Formula; Space group; Case; Theory; Remark; Result
Ga5Co3Ag4PtRh; #12; -; ML-r²SCAN; -; Drude plasma energy ħΩ_p 3.86 eV
β-AlGaO3/β-Al1.5In0.25Ga0.25O3 on β-In0.25Ga1.75O3(001); -; -; an ML model of a dielectric-dependent hybrid+SOC; this method failed a lab check; electron barrier from the first layer into the second layer 0.02 eV
Sr(SCN)2; #15; hydrogen interstitial; ML-DD-RSH-CAM; further charges may be stable; (+/0) defect level above the top of the valence band 3.22 eV
BaSe2; #15; -; ML-r²SCAN+rVV10; without LO-TO splitting; top zone-centre optical mode 215 cm⁻¹
Si3Ge (110) [diamond structure (100)]/cesium oxide (10-14); -; -; ML-r²SCAN+rVV10; this method failed a lab check; separation work 1.29 J/m^2
Lu3Fe on amorphous HfO2 with 7 O/nm² between them; -; -; ML-r²SCAN; a learned potential made the glass; unrelaxed Wad 3.75 J/m^2
InAlAs (In content 81.25%)–In0.625Ga0.375P0.5Sb0.5 heterointerface (substrate: GaSb(110)); -; -; ML-HSE06+SOC; this method failed a lab check; hole barrier from the first layer into the second layer -0.29 eV
Rb2Na3CuAs2; P63/mmc; -; ML-r²SCAN+rVV10; -; effective mass of a hole (m*h) 1.76 m_0